BaIrGa2Mg (#123)
functional: ML-DFT-r2SCAN
N(EF): 0.48 per eV per atom

YOsIr (#166)
functional: ML-DFT-r2SCAN
reflectance at 650 nm: 65 %